Surrogate-model predictions

According to ML-estimated HSE06, Ta on C's site next to interstitial Ni in 4H-SiC has a binding energy (positive if they attract) (between neutral defects) of 1.07 eV.

At the ML-HSE06 level, the B_Hf-Te_O pair in polar orthorhombic HfO2 shows an energy released by the reaction B_Hf(-1) + Te_O(+2) → B_Hf–Te_O(+1) of 3.2 eV.